Q: What does an ML model of the study of adsorption in HSE06+D4 (starting from r²SCAN's structures) give for the (01-18) facet of Hf<sub>2</sub>CrO (hafnium chromium oxide) (R-3m)?
A: The CO adsorption energy (HSE06+D4) is -3.08 eV.